Note: every value here is a machine-learned estimate of the named method's result; none was calculated or measured. Some random noise has been added.

Q: What is the ML-predicted HSE06 total complex binding energy (summed formation energies of the neutral constituents minus that of the neutral cluster) for the vacancy-dopant cluster Te3V in diamond cubic Si (Fd-3m)? A: 8.3 eV.
For a cluster of one Se and one Sb substituted next to a vacancy in diamond-cubic Ge (Fd-3m), ML-predicted HSE06 gives the full dissociation energy (cost of separating the cluster into a vacancy and individual dopants, all neutral) as 3.4 eV.
Question: For the S interstitial neighboring the F interstitial in Si, what is the Eb for neutral pair from neutral constituents (energy released on pairing) in ML-predicted HSE06? Answer: 1.2 eV.
In the case of Ni on Si's site next to interstitial O in zinc-blende SiGe (F-43m, an ordered alloy), the binding energy (positive if they attract) (between neutral defects) from ML-predicted HSE06 is 0.4 eV.
Evaluating the capture energy (drop in energy on adding one neutral interstitial to the neutral cluster) for the complex formed when one Cu atom in an interstitial position joins a vacancy with one Be on neighbouring lattice sites in diamond-cubic Ge (No. 227) with ML-predicted HSE06 gives 3.1 eV.
The entry for the Li interstitial trapped by a single Te4V defect in Ge records the ML-predicted HSE06 trapping energy (energy released when the neutral cluster binds one more neutral interstitial) as 0.63 eV.
ML-predicted HSE06 puts the trap binding energy (last interstitial only, all species neutral, positive if trapped) for the vacancy-centred Si4V cluster in α-Ge after capturing Na at an interstitial site at about 0.8 eV.
